Output of a DFT surrogate for known or invented materials

K2HoP2S7 [#5]
functional: ML-r2SCAN+rVV10
modulus of elasticity in shear: 10.7 GPa

La8Mg3 [#12]
functional: ML-r2SCAN
modulus of elasticity in shear: 15.8 GPa

Na3Nd3Cd2Pd3O11 [#15]
functional: ML-r2SCAN
modulus of elasticity in shear: 46.0 GPa

BaMg3Mo6O16 [#166]
functional: ML-r2SCAN
modulus of elasticity in shear: 68 GPa

AgScCr4S8 [F-43m]
functional: ML-r2SCAN
modulus of elasticity in shear: 28.2 GPa

HgMn4S8 [P-1]
functional: ML-r2SCAN+rVV10
modulus of elasticity in shear: 17.1 GPa

Bi5O3(PO4)3 [C2]
functional: ML-r2SCAN
modulus of elasticity in shear: 38.9 GPa

TaSb2MoAs2 [#14]
functional: ML-r2SCAN
modulus of elasticity in shear: 78 GPa